Surrogate-model predictions for real and hypothetical materials:

[ML-r2SCAN meta-GGA] Zr2VSn3 [No. 166], (0001)-oriented surface: work function φ = 4.5 eV
[ML-r2SCAN+rVV10] two-layer Zr2PTe2 (remark: this method failed a lab check): work of separation W_sep = 0.36 J/m2